Note: every value here is a machine-learned estimate of the named method's result; none was calculated or measured. Some random noise has been added.

The estimated HSE06 result for the incremental interstitial binding energy of an extra C atom between lattice sites added to the dopant-decorated vacancy SbV in Ge (remark: all defects neutral) is 3.8 eV.
We consider the nearest-neighbour configuration of a single Cl adatom and one S atom in place of a host Se atom in monolayer WSe2, for which the estimated HSE06 binding energy (energy released when two neutral defects form a neutral pair) is 0.9 eV.
Result for the La(111)-on-Hf-ended aluminium diboride-type HfB2(0001) interface carrying Cr at 5.2 atoms per nm² (remark: this method has passed no lab check, and failed one on pairs that react), estimated r2SCAN+rVV10 level, work of separation after relaxation: 2.9 J/m².
As for an extra N atom between lattice sites sitting between the Cd (hcp) film and the Si(110) surface (remark: an idealized interface), the segregation energy per dopant atom with estimated r2SCAN comes out at -1.0 eV.
Density functional theory with estimated r2SCAN+rVV10 puts the work of separation (relaxed separated slabs minus the joined interface, per unit area, with the impurity on its preferred side) for the Rh(001)/HfO2(001) (tetragonal zirconia structure) interface with 9.4 atoms/nm² of O (remark: this method failed a lab check: a work of adhesion's change between two substrates) at about 0.96 J/m2.
Evaluating the neutral-pair binding energy for interstitial Ru paired with a single Cr interstitial at nearest-neighbour distance in Si2N2O with estimated HSE06 gives about 3.4 eV.
We report the estimated r2SCAN segregation energy (negative when the best interface site is more stable than a site inside the semiconductor) for Cr at an interstitial site at an interface site in the V3Ge/Ge(110) stack (remark: an idealized interface) as -3.8 eV.
Result for the Pb(111)/Ta-ended Ta2AlC(0001) (211 MAX structure) junction incorporating S at 0.86 monolayer coverage (remark: not checked against measurements), estimated r2SCAN level, relaxed adhesion energy (work per area to split the interface, minimized over which surface keeps the impurity): 0.4 J/m².
[estimated r2SCAN] The relaxed work of separation for Zr(0001) deposited over 2.7e14 atoms/cm² of Zr on TiSi(110) (FeB structure) (remark: not checked against measurements) is about 3.11 J/m².
